* monoclinic C$_4$H$_{14}$Br$_2$O$_{11}$S$_2$U (space group C2/c): ML-r²SCAN+rVV10 hole effective mass 12.3 m₀
* orthorhombic Zn$_2$NiO$_4$ (space group Imma): ML-r²SCAN shear modulus G 66 GPa
* hexagonal Ba$_4$Nb$_2$O$_9$ (space group P6$_3$/m): ML-TASK predicted band gap 4.88 eV
* amorphous Si61Mg26Ta13 oxide: ML-r²SCAN (remark: a learned potential made the glass) formation energy per atom (ΔE$_f$) -2.92 eV per atom
* rhombohedral Mg$_2$GaCr$_3$S$_8$ (space group R-3m): ML-r²SCAN hole effective mass 2.98 m₀
* tetragonal LaPt$_3$Ge (101) (space group I4mm): ML-GGA-PBEsol surface energy 1.38 J/m2
* orthorhombic SrPt$_2$Zn$_2$ (space group Fddd): ML-r²SCAN shear modulus G 24.1 GPa
* trigonal Hf$_{12}$AsN$_{15}$ (space group P3): ML-HSE formation energy -1.60 eV per atom
* PbCo on amorphous HfO2: ML-r²SCAN (remark: a learned potential made the glass; this method failed a lab check) WF_eff 4.21 eV
* Ag (100)/ML PbI$_2$ contact: ML-r²SCAN+rVV10 with HSE06 band edges (remark: this method failed a lab check) electron injection barrier -0.25 eV
* amorphous Sn0.6Nb0.4O2.2 on 4H-SiC: ML-r²SCAN with hybrid band edges (remark: a learned potential made the glass; this method failed a lab check) CBO (Sn$_{0.6}$Nb$_{0.4}$O$_{2.2}$ relative to 4H-SiC) -0.79 eV
* YSe (space group Pnma), Se migration by the vacancy mechanism, charge: -2, path: the easiest: ML-HSE06 on a learned potential's paths migration energy 1.64 eV
* cubic Hf$_3$Ti$_3$Os$_8$Sn$_2$ (space group Pm-3m): ML-GGA-PBEsol electron-phonon resistivity at 300 K 10.6 micro-ohm cm
* trigonal NaLuCd$_2$Te$_4$ (space group P-3m1): ML-r²SCAN, over all directions electron effective mass 0.39 m₀
* triclinic CaLaSn$_2$GeP$_3$S$_{12}$ (space group P1): ML-SCAN formation energy -0.87 eV per atom
* Lu$_2$O$_3$ (110) (Ia-3) grown on PtS (101) (P4$_2$/mmc): ML-r²SCAN+rVV10 with HSE06 band edges VBM of Lu$_2$O$_3$ relative to PtS -1.85 eV